# Neural-network predictions for real and hypothetical materials (not first-principles results)

[ML-r²SCAN+rVV10] glassy Al0.69Zr0.17Ca0.14O1.515 (remark: a learned potential made the glass): formation energy = -3.3 eV/atom
[ML-r²SCAN+rVV10] amorphous S51B27La13Al9 oxynitride with 14% N (remark: a learned potential made the glass): formation energy = -2.2 eV/atom
[ML-r²SCAN] melt-quenched amorphous B11C4Co85 (remark: a learned potential made the glass): formation energy = 0.1 eV/atom
[ML-r²SCAN+rVV10] amorphous Si65N25C10 at 2.445 g/cm³ (remark: a learned potential made the glass): formation energy = -0.2 eV/atom